Surrogate-model predictions

compound & method & remark & interfacial work of separation [J m-2] \\
\hline
cubic LuRh₂(111) on hexagonal Na₃As(101̄0) & estimated r2SCAN+rVV10 & this method failed a lab check: work of separation & 1.7 \\
fcc Cu(100) on β-Mo₂N(001) & estimated r2SCAN+rVV10 & - & 3 \\
tetragonal Cu₂CdGeSe₄(001) on rocksaline MgMoN₂(101̄2) & estimated r2SCAN+rVV10 & - & 0.6 \\
Fm-3m Li3Sb(110) on Pm-3m TlBr(110) & estimated r2SCAN+rVV10 & - & 0.7 \\
cubic ScF₃(110) on hexagonal PbI₂(0001) [4H polytype] & estimated r2SCAN+rVV10 & - & 0.2 \\
Fm-3m PtIn2(110) on Fm-3m Ir2P(110) & estimated r2SCAN+rVV10 & - & 2.6 \\
P4/mcc NbTe4(100) on Fm-3m HoTe(100) & estimated r2SCAN+rVV10 & - & 0.8 \\
FeB-type ZrGe(001) on cubic MgAu(110) & estimated r2SCAN+rVV10 & - & 1.8 \\
tetragonal TiAl₃(101) on cubic TiW(100) [bcc (100)] & estimated r2SCAN+rVV10 & - & 3.7 \\
tetragonal Nb₃B₂(110) on fluorite-type HgF₂(110) & estimated r2SCAN+rVV10 & this method failed a lab check: work of separation & 4.9 \\
C2 Ni5Ge3(110) on P4/mmm CoPt(001) & estimated r2SCAN+rVV10 & - & 3.8 \\
R-3m CuAlO2(01-12) on Pnma SrSnO3(001) & estimated r2SCAN+rVV10 & - & 1.7 \\
antifluorite Rh₂P(111) on rhombohedral TlErS₂(0001) & estimated r2SCAN+rVV10 & this method failed a lab check: work of separation & 0.7 \\
orthorhombic Ca₃SiO(100) on cubic SiGe(110) & estimated r2SCAN+rVV10 & - & 1.7 \\
rhombohedral GaF₃(101̄4) on scheelite-type HfGeO₄(001) & estimated r2SCAN+rVV10 & - & 1.4 \\
orthorhombic IrSi(011) on PbFCl-type CaHBr(001) & estimated r2SCAN+rVV10 & this method failed a lab check: work of separation & 0.3 \\